Calculated results with some random noise added

* monoclinic hafnium oxide, silicon replacing hafnium complexed with scandium replacing hafnium: approximate HSE06 hybrid DFT (remark: the host may rearrange around Sc_Hf(+1)) pair binding energy (> 0 is attractive) for Fermi level at the host's own trapped hole's level 0.4 eV